Q: What does ML-r2SCAN+rVV10 give for C7H8NdZrO2 in P212121?
A: The bulk modulus is 28.3 GPa.

Q: What does ML-r2SCAN+rVV10 give for rhombohedral Cd₂InRh₃S₈ in R-3m, No. 166?
A: The bulk modulus is 100 GPa.

Task: estimate the ML-r2SCAN+rVV10 result for monoclinic Ca₄La₄ScSn₂SbTe₄ in P2/m, No. 10.
Answer: bulk modulus 50.9 GPa

Task: estimate the ML-r²SCAN result for tetragonal CaCuInC in P4/nmm, No. 129.
Answer: bulk modulus 66 GPa

Task: estimate the ML-r2SCAN+rVV10 result for hexagonal CsTh₂As₃ in P6₃/mmc, No. 194.
Answer: bulk modulus 50.3 GPa

Q: What does ML-r²SCAN give for orthorhombic ordered Sr₀.₅Ca₀.₅Al₅ in Pmmm, No. 47?
A: The bulk modulus is 63 GPa.

Q: What does ML-r²SCAN give for orthorhombic In₂Ga₃Cu₅PdAu₈ in Pbam, No. 55?
A: The bulk modulus is 131 GPa.

Task: estimate the ML-r²SCAN result for monoclinic Nb₃AlIn₂PtRh₂ in C2/m, No. 12.
Answer: bulk modulus 176 GPa

Q: What does ML-r²SCAN give for orthorhombic Sr₂MgAlO₄Br in Fmmm, No. 69?
A: The bulk modulus is 83 GPa.

Task: estimate the ML-GGA-PBEsol result for trigonal ZrMnRhIr in P-3m1, No. 164.
Answer: bulk modulus 197 GPa

Task: estimate the ML-r²SCAN result for monoclinic Ge₂Li₂S₃ in C2/m, No. 12.
Answer: bulk modulus 30.3 GPa

Task: estimate the ML-r²SCAN result for Na3OH in R3.
Answer: bulk modulus 30.4 GPa

Q: What does ML-r2SCAN+rVV10 give for hexagonal Li₅BiTe in P6₃/mmc, No. 194?
A: The bulk modulus is 28.4 GPa.

Task: estimate the ML-r²SCAN result for tetragonal ErZn₆Ga in P4/mmm, No. 123.
Answer: bulk modulus 88 GPa

Task: estimate the ML-r2SCAN+U result for monoclinic Sb₂Ge₂O₇ in C2/m, No. 12.
Answer: bulk modulus 72 GPa

Q: What does ML-r²SCAN give for orthorhombic YSc₅Ag₂ in Immm, No. 71?
A: The bulk modulus is 63 GPa.

Q: What does ML-r²SCAN give for SrLaPd6 in I-4m2?
A: The bulk modulus is 107 GPa.

Task: estimate the ML-r2SCAN+rVV10 result for ZnCoSe2 in I-42d.
Answer: bulk modulus 69 GPa

Task: estimate the ML-r²SCAN result for orthorhombic RbCoO₂ in Pbca, No. 61.
Answer: bulk modulus 56 GPa

Q: What does ML-r²SCAN give for monoclinic HfNi₄Al in C2/m, No. 12?
A: The bulk modulus is 187 GPa.

Task: estimate the ML-r²SCAN result for tetragonal Zr₁₄In₇Cu₈Ni in P4/mmm, No. 123.
Answer: bulk modulus 114 GPa

Task: estimate the ML-r²SCAN result for Ta6Ag7 in R-3m.
Answer: bulk modulus 157 GPa

Q: What does ML-r²SCAN give for orthorhombic Be₂AlGeSiN₅ in Cmc2₁, No. 36?
A: The bulk modulus is 219 GPa.

Task: estimate the ML-r²SCAN result for triclinic Ag₃₂IrO₁₆N₁₅S₈ in P1, No. 1.
Answer: bulk modulus 51.5 GPa

Q: What does ML-r2SCAN+rVV10 give for orthorhombic Fr₃CsTe₂BiSb₃ in Pmn2₁, No. 31?
A: The bulk modulus is 11.6 GPa.

Task: estimate the ML-r2SCAN+U result for rhombohedral CaLa₂MnO₆ in R-3, No. 148.
Answer: bulk modulus 143 GPa

Task: estimate the ML-r²SCAN result for monoclinic SrY₃As₈Pd₈ in Cm, No. 8.
Answer: bulk modulus 106 GPa

Q: What does ML-r²SCAN give for monoclinic Pb₂RhOsO₆ in C2/m, No. 12?
A: The bulk modulus is 175 GPa.

Task: estimate the ML-r²SCAN result for MnBiZn6 in P4/mmm.
Answer: bulk modulus 70 GPa

Q: What does ML-r²SCAN give for trigonal Y₂AsBr₂ in P-3m1, No. 164?
A: The bulk modulus is 22.7 GPa.

Task: estimate the ML-r²SCAN result for monoclinic ordered BeSiSb₀.₅As₁.₅ in C2, No. 5.
Answer: bulk modulus 77 GPa

Q: What does ML-GGA-PBEsol give for tetragonal Mg₂Mn₂H₅ in P4/mmm, No. 123?
A: The bulk modulus is 99 GPa.